Estimated by a model fitted to DFT

At the ML-r2SCAN level, C_i, q = 0 in α-Al2O3 shows an energy barrier for diffusion (excluding formation) of 2.79 eV.

According to ML-estimated r2SCAN, mobile interstitial S carrying total charge 0 in ZrO2 (monoclinic) has a migration barrier of 1.8 eV.

According to estimated r2SCAN, migration of interstitial nitrogen in HfO2 (space group Pca21) (polar orthorhombic, charge +3) has a hopping barrier for long-range diffusion of 0.93 eV.

According to surrogate HSE06, the Si monovacancy adjacent to a single Al atom replacing Si in α-quartz SiO2 (remark: shallow levels aren't counted) has a transition level above valence band (0/-1) of 2.16 eV.

At the estimated r2SCAN level, As migration by the vacancy mechanism in TiO2 (space group I41/amd) (anatase, on Ti's site, paired with a vacancy of Ti, charge -3) shows an activation energy for migration of 2.44 eV.

At the ML-HSE06 level, the H interstitial and the Nb_In substitutional defect on neighbouring sites in c-In2O3 shows a neutral-state association energy of -0.47 eV.

At the ML-predicted HSE06 level, interstitial K next to interstitial N in monoclinic Ga2O3 shows a binding energy when E_F lies at the conduction band's bottom of 0.95 eV.

At the ML-estimated HSE06 level, Na occupying one W site paired with a vacant W site at nearest-neighbour distance in 2H-WSe2 (remark: shallow levels aren't counted) shows a (+1/0) level measured from the valence band maximum of 0.09 eV.

According to ML-estimated HSE06, a nearest-neighbor pair of a Co_i interstitial and substitutional N on the O sublattice in wurtzite ZnO (space group P63mc) has a pair binding energy at total charge +1 of 1.27 eV.

At the estimated HSE06 level, the W interstitial in the +4 charge state in SnO2 (rutile) shows a migration enthalpy of 1.62 eV.

According to estimated HSE06, a vacancy on the N sublattice adjacent to Nb occupying one Ga site in wurtzite GaN (space group P63mc) has an energy gain upon Nb_Ga(0) + v_N(-1) → Nb_Ga–v_N(-1) of 2 eV.

At the ML-HSE06 level, an extra, interstitial F atom paired with a H interstitial in c-BN (remark: shallow levels aren't counted) shows a 0/-2 charge-state transition energy above the VBM of 5.18 eV.

According to ML-predicted HSE06, substitutional Pd on the C sublattice next to an extra, interstitial H atom in 4H-SiC (remark: shallow levels aren't counted) has a transition level above valence band (-1/-2) of 2.81 eV.

At the estimated HSE06 level, Sc on Ga's site next to interstitial Cr in zinc-blende GaAs (space group F-43m) shows a binding energy (positive if they attract) (between neutral defects) of 0.25 eV.

At the ML-HSE06 level, a K_i interstitial paired with an O interstitial in cubic Y2O3 shows a binding energy with pair and constituents neutral of 3.49 eV.

At the ML-predicted r2SCAN level, interstitial Ge diffusion in Cu2O (space group Pn-3m) (cuprite, charge 0) shows a migration barrier of 0.52 eV.